Estimates, from a fitted model

Columns: ML-estimated static dielectric constant; ML-estimated forbidden gap [eV]; ML-estimated thermal conductivity [W/(m K)]; ML-estimated Vickers hardness [HV]; ML-estimated high-frequency dielectric constant
BaHo2CdO5 is 18.5 3.98 1.69 738 4.1
Al$_5$Mn$_3$TbCaO$_{16}$ is 17.4 2.82 3.98 1700 4.7
V$_{0.05}$Te$_{0.95}$O$_2$ is 22.0 2.69 1.97 370 5.0
Ti$_3$In$_4$O$_{12}$ is 37.1 3.51 2.77 900 5.0
Ca$_2$SrTe$_2$O$_7$ is 9.4 3.96 1.44 390 3.4
NbTiYO$_6$ is 25.2 3.62 2.52 721 4.8
TaSrO$_2$C is 53 1.32 5.4 1200 8
Tm2FeCoO6 is 20.4 1.58 3.36 1200 5.2
Mn$_3$MgO$_{12}$Sb$_2$ is 14.7 2.03 6.6 1200 5.4
Yb$_2$Li$_2$SrO$_5$ is 17.7 4.12 3.57 775 3.7
Bi$_{0.7}$Y$_{0.3}$VO$_4$ is 31.3 2.60 1.61 502 5.2
As1.2P0.8O5 is 8.2 4.69 8.9 900 3.1
AlTiIO$_6$ is 18.4 3.57 2.13 645 4.2
Cu$_3$As$_4$H$_{20}$C$_4$N$_2$O$_{12}$ is 5.4 3.22 1.47 200 2.9
ZrSrSi$_3$O$_9$ is 8.0 6.59 2.52 1000 2.8
Nb$_2$BaSb$_2$O$_9$ is 127 3.28 1.42 450 5.4